Estimated by a model fitted to DFT

Compound & Case & Method & Remark & E(+1/+2) - E_VBM [eV] \\
\hline
baddeleyite-type hafnia & Na substituting for Hf complexed with a Mn interstitial defect & estimated HSE06 & shallow levels aren't counted & 1.11 \\